Please note that all values here are machine-learned estimates of the indicated method's results, not actual calculations or measurements. Some random noise has been added.

With surrogate r²SCAN, the interfacial work of separation for the K(110)/C-terminated W2C(110) (ζ-Fe2N type) interface with an amount of hydrogen equivalent to 0.50 ML (remark: not checked against measurements) is about 1.31 J m-2.
The predicted work of separation after relaxation for the Rh(001)/Si3N4(0001) (β-silicon nitride structure) interface after the addition of manganese at a dose of 1.0e15 cm^-2 (remark: this method failed its lab check), using surrogate r2SCAN+rVV10, is 4.1 J m-2.
For the binding energy (positive if they attract) (between neutral defects) for the tungsten-gold pair (W_Ge–Au_i) in zincblende Si0.5Ge0.5 (F-43m, long-range-ordered alloy), the surrogate HSE value is 1.2 eV.
The binding energy (positive if they attract) (between neutral defects) for Au on Si's site next to H on Si's site in zinc-blende SiGe (F-43m, an ordered alloy), according to surrogate HSE, is 0.63 eV.
The entry for substitutional zinc on the Si site where a-Sc0.9Hf0.1O1.55 meets Si(100) (remark: an idealized interface; a learned potential made the glass) records the surrogate r²SCAN interface segregation energy (referenced to the dopant inside the semiconductor, negative if the best interface site attracts it) as about -0.06 eV.
Result for W2B(101) (CuAl2 type) coated with AgMg(110), with a sheet density of 6.6e14 nitrogen atoms per cm² at the boundary (remark: this method has passed no lab check, and failed one on pairs that react), surrogate r2SCAN+rVV10 level, relaxed interfacial work of separation: about 2.15 J m-2.
This section concerns the Ta-Nb pair (Taᵢ–Nbᵢ) in 2H-molybdenum disulphide (P6₃/mmc), whose binding energy (positive if they attract) (between neutral defects) in surrogate HSE is about 1.0 eV.
Modelling the Cu(001)/SnO(001) (litharge type) stack with titanium at a dose of 1.0e15 cm^-2 between the layers (remark: not checked against measurements) with surrogate r²SCAN, one finds that the work of separation (relaxed, with the impurity staying on whichever surface gives the lower energy) is 1.82 J m-2.
Based on surrogate HSE, the association energy (isolated defects minus complex) for neutral defects for S on Ge's site next to Ti on Ge's site in diamond-cubic Ge (Fd-3m) is estimated at 1.81 eV.
The predicted interfacial segregation energy for a substitutional beryllium atom at the CoSi2/Si(110) interface (remark: an idealized interface), using surrogate r²SCAN, is -1.5 eV.
Question: For a vacancy of O next to H on O's site in anatase TiO2 (I41/amd), what is the binding energy (positive if they attract) (between neutral defects) in surrogate HSE? Answer: 0.21 eV.
